HoMnPS in P4/nmm; ML-r²SCAN+rVV10; cohesive energy: 5.20 eV/atom
Fe-Cu-Sn compound Fe4Cu6Sn5 in #189; ML-DFT-r2SCAN; cohesive energy: 3.76 eV/atom